Machine-learning estimates, not calculations

fcc Pt(111) on top of tetragonal Hf3Si2(110) by ML-r²SCAN+rVV10 → interfacial work of separation 6.32 J/m²
scheelite CaWO4(001) on top of orthorhombic ZnSiN2(010) by ML-r²SCAN+rVV10 → interfacial work of separation 2.28 J/m²
tetragonal W5Si3(100) on top of tetragonal Nb5Se4(100) by ML-r²SCAN+rVV10 → interfacial work of separation 1.89 J/m²
Cmce CoGe2(111) on Fm-3m Ca(100) by ML-r²SCAN+rVV10 → interfacial work of separation 2.38 J/m²